Machine-learning estimates, not calculations

estimated r2SCAN+rVV10 gives magnesium (0001) on top of rubidium auride (100) (remark: this method failed a lab check: work of separation) a work of separation (WoS) of 1 J m⁻².
estimated r2SCAN+rVV10 predicts that Pm-3m YbHg(111) on P63/mcm Ta5N6(0001) has a work of separation (WoS) of 2.8 J m⁻².
estimated r2SCAN+rVV10 gives hafnium (0001) on top of NaErS2 (10-14) (remark: this method failed a lab check: work of separation) a work of separation (WoS) of 1.56 J m⁻².
estimated r2SCAN+rVV10 predicts that P213 RuGe(100) on P42/mnm SnO2(101) has a work of separation (WoS) of 1.66 J m⁻².
estimated r2SCAN+rVV10 gives Cmcm BaPd(010) on P4/mmm MnPt(110) a work of separation (WoS) of 1.72 J m⁻².
estimated r2SCAN+rVV10 predicts that disilicon dinitride oxide (110) on top of distrontium germanide (100) has a work of separation (WoS) of 2.5 J m⁻².
estimated r2SCAN+rVV10 predicts that P6/mmm ThIr5(0001) on I4/mcm V5Si3(101) has a work of separation (WoS) of 6 J m⁻².
estimated r2SCAN+rVV10 gives IrGe (101) on top of calcium oxide (100) (remark: this method failed a lab check: work of separation) a work of separation (WoS) of 0.95 J m⁻².
estimated r2SCAN+rVV10 predicts that diniobium carbide (201) on top of terbium arsenide (100) has a work of separation (WoS) of 2.32 J m⁻².
estimated r2SCAN+rVV10 predicts that copper (111)/scandium diboride (10−11) (aluminium diboride structure) (remark: this method has passed no lab check, and failed one on pairs that react) has an interfacial cleavage energy of 3.08 J m⁻².
estimated r2SCAN+rVV10 gives NdPt2 (100) on top of Co2FeAl (100) a work of separation (WoS) of 3.81 J m⁻².
estimated r2SCAN+rVV10 gives calcium (001)/N-terminated tantalum nitride (11−21) (ε-TaN structure) (remark: this method has passed no lab check, and failed one on pairs that react) an interfacial cleavage energy of 2.41 J m⁻².